Calculated results with some random noise added

| Formula | System | Functional | Remark | Binding energy (positive if they attract) (between neutral defects) [eV] |
|---|---|---|---|---|
| monoclinic hafnia | C–F complex (C_{O}–F_{i}) | approximate hybrid DFT (HSE06) | C_O–F_i can rearrange into a lower defect; the host may rearrange around F_i(0); F_i can rearrange into a lower defect | 3.5 |